RuMgF₆ in P3̄1c by ML-r2SCAN -> largest spin magnetic moment in an atom-centered sphere 1.15 μB
PbCu6O2(SO3)2Cl5 in C2/m by ML-r2SCAN+U+rVV10 -> largest spin magnetic moment in an atom-centered sphere 0.66 μB